{"formula": "C₈H₇CuO₂Cr", "sg": "Pc", "xc": "ML-HSE06", "estimated band gap [eV]": 3.4}
{"formula": "Ca3Sc6Ti6Pd10", "sg": "Fm-3m", "xc": "ML-r2SCAN", "estimated band gap [eV]": 0.0}
{"formula": "As3 Ca3 F17 Nb2 O7", "sg": "P2₁/m", "xc": "ML-r2SCAN", "estimated band gap [eV]": 4.2}
{"formula": "Al2 B1 Cu1 S7 Si1", "sg": "P3₁", "case": "(101̄0) surface plane", "xc": "ML-r2SCAN", "surface energy σ [J/m^2]": 0.4}